Estimates, from a fitted model

# ML-estimated bandgap [eV]; ML-estimated thermal conductivity [W/(m K)]; ML-estimated enthalpy of formation from the elements [eV atom⁻¹]
Mg0.0568Cd0.9432Te 1.64 2.70 -0.53
TmBO2.7S0.3 4.65 3.75 -3.23
ordered Sr0.75Ba0.25Te 3.34 2.91 -1.98
Bi3 Br2 Li1 O4 2.96 0.92 -1.42
Al0.87Cr0.13N 4.32 12.3 -1.51
F2 N2 O7 Sn2 3.86 1.65 -1.10
Mg0.98Bi0.02O 6.19 20.9 -3.06
Mn1.92Co0.08BO4 1.91 3.68 -2.26